Al₄ZnSr₃O₁₀ [C2/c] was studied in ML-r2SCAN, where its energy of cohesion equals 5.86 eV per atom.

Co₂Fe₃MnSi₂ [Cm] was studied in ML-r2SCAN, where its energy of cohesion equals 4.78 eV per atom.

Within ML-r2SCAN, Ni₃Cu₃Hf₂La₂B₂ [Pm] is found to have an energy of cohesion of 5.21 eV per atom.

NbCuGe₃PbO₁₀ [Cm] was studied in ML-r2SCAN, where its energy of cohesion equals 5.11 eV per atom.

Within ML-r²SCAN+rVV10, GaNaSe₂ [P4̄m2] is found to have an energy of cohesion of 3.31 eV per atom.

Within ML-r2SCAN, GaZn₂La₃ [Cmmm] is found to have an energy of cohesion of 3.33 eV per atom.

Within ML-r2SCAN, Ga3Ni3Ge4As2Pd6 [P4/mmm] is found to have an energy of cohesion of 4.10 eV per atom.

NpAsSe [I4̄] was studied in ML-r2SCAN, where its energy of cohesion equals 4.60 eV per atom.

Within ML-r2SCAN, Zr28Nb4Si7N26 [P-62m] is found to have an energy of cohesion of 6.88 eV per atom.

Within ML-r²SCAN+rVV10, GaSnBa₂ [P2₁] is found to have an energy of cohesion of 3.39 eV per atom.

Pd5As3 [Pm] was studied in ML-r²SCAN+rVV10, where its energy of cohesion equals 4.30 eV per atom.

Al₂Co₂YB [P4/mmm] was studied in ML-r2SCAN, where its energy of cohesion equals 4.97 eV per atom.

In2GeS4 [P21/m] was studied in ML-r²SCAN+rVV10, where its energy of cohesion equals 3.66 eV per atom.

Within ML-r2SCAN, Pd₂Mo₅Cr₅V₁₂ [Immm] is found to have an energy of cohesion of 4.65 eV per atom.

Li2Al2Cu3As11Se9 [Cmc21] was studied in ML-r²SCAN+rVV10, where its energy of cohesion equals 3.41 eV per atom.

Ag₆Mg₈Se₃N₄O₁₄ [Fddd] was studied in ML-r2SCAN, where its energy of cohesion equals 4.05 eV per atom.